# A fitted model's guesses for known or invented materials (not calculations)

| compound | space group | case | method | remark | result |
|---|---|---|---|---|---|
| Cu(001) in contact with CaZrO3(001) (orthorhombic perovskite structure) | - | - | ML-r²SCAN+rVV10 | this method failed a lab check | work of separation 1.19 J/m² |
| TaZrAs2 | No. 194 | - | ML-DFT-r2SCAN | - | bulk modulus 150 GPa |
| Zn0.6Zr0.4O0.85N0.37 gate dielectric on GaN | - | - | ML-r²SCAN with hybrid band edges | a learned potential made the glass; this method failed a lab check | electron barrier 0.37 eV |
| SrCsCl3 | No. 62 | - | ML-r²SCAN and r²SCAN+rVV10 | - | electronic permittivity 2.52 |
| BiAc3O3 | No. 12 | Bi/Ac site exchange, charge: 0 | ML-DFT-r2SCAN | - | energy to exchange two nearby atoms 6.22 eV |
| Sn2Ni6B | No. 160 | - | ML-r²SCAN, quasi-harmonic to first order | - | mean linear thermal expansion at 300 K by r2SCAN 13.5 10⁻⁶/K |
| ZrRu on H-terminated diamond(110) | - | - | ML-DFT-r2SCAN | - | interface energy 1.32 J/m² |
| SnHfO4 | No. 88 | Hf monovacancy | ML-r²SCAN with HSE06 band edges | further charges may be stable | transition level above valence band (+1/0) 1.63 eV |
| WPt2AgV2Ta8 | No. 115 | - | ML-DFT-r2SCAN | - | plasma frequency 2.72 eV |
| Ti4ZnC3 | P63/mmc | (10-13) surface | ML-DFT-r2SCAN | - | work function 3.62 eV |
| SnCrNa | No. 129 | - | ML-DFT-r2SCAN | - | predicted band gap 0.00 eV |
| Au2TiLa5 | No. 55 | - | ML-DFT-r2SCAN | - | energy of formation -0.37 eV per atom |